Estimated by a model fitted to DFT

| Formula | Method | Remark | Interfacial work of separation [J m-2] |
|---|---|---|---|
| Cmcm ZrGe2(010) on R-3m RbNdS2(10-11) | estimated r2SCAN+rVV10 | this method failed a lab check: work of separation | 0.7 |
| Mo(100) (Im-3m) grown on BaHBr(001) (P4/nmm) | estimated r2SCAN+rVV10 | this method failed a lab check: work of separation | 0.8 |
| YRh2(110) (Fd-3m) grown on CuInS2(110) (I-42d) | estimated r2SCAN+rVV10 | this method failed a lab check: work of separation | 2.4 |
| VNi3(112) (I4/mmm) grown on LuPd(110) (Pm-3m) | estimated r2SCAN+rVV10 | - | 3.8 |